Compound, Symmetry, Method, Predicted band gap [eV]
Cr3Sc2O12, R-3, ML-HSE06, 3.71